Machine-learning estimates for known or invented materials (not simulated directly).

We ran ML-DFT-r2SCAN on amorphous Al41Bi33Hf26 oxide (remark: a learned potential made the glass) and found that its static relative permittivity is 17.4.